Surrogate-model predictions

| compound | symmetry | case | method | remark | result |
|---|---|---|---|---|---|
| rhombohedral LaAlO3 | R-3c | Be on La's site next to Mg on Al's site | ML-estimated HSE06 | shallow levels aren't counted | charge-state transition level (2+/+) under the CBM 5.08 eV |
| HfZrO4 | Pc | P on O's site next to Ti on Hf's site, an ordered alloy | surrogate HSE06 | shallow levels aren't counted | charge-state transition level (+/-) under the CBM 2.82 eV |
| wurtzite AlN | No. 186 | iron–niobium complex (FeAl–NbAl) | surrogate HSE06 | shallow levels aren't counted | charge-state transition level (2+/+) under the CBM 3.48 eV |
| molybdenite (MoS2) | No. 194 | manganese–tungsten complex (MnMo–WMo) | ML-estimated HSE06 | shallow levels aren't counted | donor ionization energy (+/0) 1.12 eV |
| cubic C | No. 227 | phosphorus–nickel complex (P_{C}–Ni_{i}) | ML-predicted HSE06 | shallow levels aren't counted | charge-state transition level (2+/+) under the CBM 4.49 eV |
| tetragonal SrTiO3 | - | lanthanum–nitrogen complex (LaSr–NO) | estimated HSE06 | shallow levels aren't counted | charge-state transition level (5+/4+) under the CBM 2.01 eV |
| orthorhombic Si2N2O | No. 36 | fluorine–oxygen complex (FO–OSi) | ML-predicted HSE06 | shallow levels aren't counted | donor ionization energy (+/0) 3.98 eV |
| α-Al2O3 | - | lithium–carbon complex (Li_{Al}–C_{i}) | surrogate HSE06 | shallow levels aren't counted | charge-state transition level (0/-) under the CBM 4.45 eV |
| baddeleyite (ZrO2) | - | lithium–sodium complex (Li_{Zr}–Na_{i}) | surrogate HSE06 | shallow levels aren't counted | donor ionization energy (+/0) 4.42 eV |
| B4 ZnO | - | gallium–phosphorus complex (GaO–PO) | surrogate HSE06 | shallow levels aren't counted | charge-state transition level (0/2-) under the CBM 0.1 eV |
| rocksalt MgO | - | carbon–vacancy complex (CMg–VMg) | estimated HSE06 | shallow levels aren't counted | charge-state transition level (3-/4-) under the CBM 0.01 eV |
| monoclinic InGaZnO4 | No. 10 | sodium–vacancy complex (NaGa–VIn), ordered alloy | ML-predicted HSE06 | shallow levels aren't counted | charge-state transition level (0/-) under the CBM 1.84 eV |